ML estimates for known or invented materials (not first-principles results).

Within ML-r2SCAN+rVV10, orthorhombic Cs2 Te3 (#71) is found to have an electron band mass of 0.37 m_e.